These calculated values have been blurred a little, so none is exact

Compound  Symmetry  System  Method  Remark  Result
La2O3  -  interstitial Be atom in the +2 charge state, hexagonal  approximate r2SCAN  The lowest form's or the saddle's largest moves, in the smaller cell and then in HSE06, add up to over 0.8 Å, so HSE06's value is less sure  energy barrier for diffusion (excluding formation) (within the (0 0 1) plane) 0.54 eV
monoclinic ZrO2  -  nearest-neighbor pair of N substituting for O and Cl at an O site  approximate HSE06  -  binding energy with pair and constituents neutral 3.61 eV
α-Al2O3  R-3c  La on Al's site next to Si on Al's site  approximate HSE06  -  binding energy with pair and constituents neutral 0.66 eV
α-quartz SiO2  -  C_O-Na_i complex  approximate HSE06  C_O–Na_i(+1) is lower with its parts further apart  energy gain upon C_O(0) + Na_i(+1) → C_O–Na_i(+1) -0.13 eV
silicon  -  nitrogen atom occupying a silicon site next to selenium in place of one silicon atom  approximate HSE06  -  stabilization energy of the pair in N_Si(0) + Se_Si(+1) → N_Si–Se_Si(+1) 2.97 eV
HfO2  P21/c  iron migration by the interstitial mechanism, monoclinic, charge +3, unpaired electrons: 3  approximate r2SCAN  If the spin changes on the way, to 5 unpaired electrons, the barrier in r2SCAN could be as low as 3.09 eV; If the spin changes on the way, to 5 unpaired electrons, the barrier in HSE06 could be as low as 2.86 eV  migration barrier (in all three dimensions) 3.33 eV
wurtzite AlN  P63mc  boron on the aluminum site beside a boron atom occupying an aluminum site  approximate HSE06  -  defect-pair binding energy for B_Al(0) + B_Al(0) → B_Al–B_Al(0) -0.35 eV
HfZrO4  Pc  Y at a site normally held by Zr immediately neighbouring W substituting for Hf, an ordered alloy  approximate HSE06  -  -1/-2 level, VBM-referenced 4.84 eV
HfSiO4  I41/amd  -1 state of interstitial P atoms, zircon-type  approximate HSE06  -  migration barrier (along [0 0 1]) 1.27 eV
zinc-blende InP  F-43m  nearest-neighbour configuration of the O_P substitutional defect and Cd substituting for In  approximate HSE06  -  complex binding energy, Cd_In(-1) + O_P(+1) → Cd_In–O_P(0) 0.63 eV
wurtzite GaN  -  In atom occupying a Ga site next to a Li interstitial  approximate HSE06  -  binding energy at E_F = mid-gap 0.26 eV
rock-salt MgO  -  substitutional Ga on the Mg sublattice next to N substituting for O  approximate HSE06  -  binding energy with the Fermi level at the conduction band's bottom -0.43 eV
Sc2O3  Ia-3  aluminum migration by the vacancy mechanism, bixbyite, on Sc's site, paired with a vacancy of Sc, charge -3  approximate HSE06  -  migration energy (in all three dimensions) 2.11 eV